At the ML-hybrid DFT (HSE06) level, Rb3Y4Bi3Te5S7 in P-1 shows a predicted smallest valence-to-conduction band separation at the same k-point of 1.91 eV.
At the ML-DFT (r2SCAN) level, rhombohedral Ga6Hf10Pt4Si5 in No. 166 shows a CIELAB lightness of 76.7.
According to ML-r2SCAN+rVV10, rhombohedral Al3Te4 in No. 166 has an interband contribution to ε_2 at 1 eV of 4.42.
According to ML-r2SCAN+rVV10 with HSE06 band edges, the CoAl(100) [Pm-3m]/HgCdTe2(001) [P-4m2] [zincblende (100)] contact (remark: this method failed a lab check) has a hole Schottky barrier of 0.72 eV.
According to ML-DFT (r2SCAN), orthorhombic CaRh3Sb6 in No. 63 has a small-sphere absorption in water over the 400–700 nm range of 11.6 μm²/μm³.
According to ML-r2SCAN+rVV10, C6H15AgF6N3Se in P-1 has a T_Debye of 269 K.
According to ML-r2SCAN+rVV10 with HSE06 band edges, the RhSi(100) [P213]/HgF2(100) [Fm-3m] contact (remark: this method failed a lab check) has a hole Schottky barrier of 2.46 eV.
According to ML-r2SCAN with HSE06 band edges, a Li dopant on a Hg site (Li_{Hg}) in tetragonal GeHg2P4Te in No. 82 (in the growth that favours it most) (remark: further charges may be stable) has an E_form at the VBM (q = 0) of 0.50 eV.